ML estimates for real and hypothetical materials (not simulated directly)

Q: What does ML-r2SCAN+rVV10 give for hexagonal Al2HfSe5 in P6_3mc (remark: without LO-TO splitting)?
A: The ω_max(Γ) is 439 1/cm.

Task: estimate the ML-r2SCAN+rVV10 with HSE06 band edges result for As on Se's site in AgInSeS in Cc (remark: further charges may be stable).
Answer: transition level ε(0/1−) measured from the VBM 0.8 eV

Q: What does ML-r2SCAN with HSE06's shift give for a-Si0.67Zr0.25K0.08O1.88 (remark: a learned potential made the glass; this method failed a lab check)?
A: The estimated optical band gap (Tauc) is 5.9 eV.

Q: What does ML-r2SCAN meta-GGA give for the tetragonal Na5B4Si4O16F(100) surface in I-4?
A: The IP is 6.4 eV.

Q: What does an ML model of the study of adsorption in HSE06+D4 (starting from r2SCAN's structures) give for the (0001) surface of Zr2CN in R-3m?
A: The HSE06+D4 adsorption energy of oxygen is -2.3 eV.

Task: estimate the ML model of a learned potential result for amorphous Sc39Te35Ti19Ta7 oxide.
Answer: mass density (ρ) 4.6 g/cc

Q: What does ML-r2SCAN meta-GGA give for tetragonal MgBe4Cr2Ru2 in I4_1/acd?
A: The estimated electronic band gap is 0.0 eV.

Task: estimate the ML-HSE06 hybrid DFT result for tetragonal Zn2BeTe2Br2 in P-4m2.
Answer: ΔHf -0.7 eV per atom

Task: estimate the ML-HSE06 hybrid DFT result for the orthorhombic Ba2ScGaS5(010) surface in Cmc2_1 (from the bulk band edges).
Answer: IP 6.8 eV

Q: What does ML-HSE06 hybrid DFT give for a Se_Sb center in rhombohedral SrAl2Sb2O7 in R32 (remark: further charges may be stable)?
A: The transition level ε(1+/0) measured from the VBM is 3.1 eV.

Q: What does ML-r2SCAN+U and HSE06 give for rhombohedral GdIn3(BO3)4 in R32?
A: The electronic contribution to the dielectric constant is 3.3.

Q: What does ML-r2SCAN meta-GGA give for the (010) surface of Sr2Al2O5 in Ima2?
A: The r²SCAN adsorption energy of CO is -0.9 eV.

Q: What does ML-r2SCAN meta-GGA give for a-SiO2 with an InRu metal gate (remark: a learned potential made the glass; this method failed a lab check)?
A: The effective metal work function is 4.0 eV.

Task: estimate the ML-r2SCAN meta-GGA result for largely disordered Ti3Ir on amorphous Al2O3 (remark: a learned potential made the glass).
Answer: unrelaxed W_sep 4.1 J m⁻²

Q: What does ML-r2SCAN meta-GGA give for Te2Cu3Al3 in Pmmm?
A: The ΔHf is -0.1 eV per atom.

Task: estimate the ML-r2SCAN meta-GGA result for the rhombohedral LiRuF6(01-12) surface in R-3.
Answer: IP 9.1 eV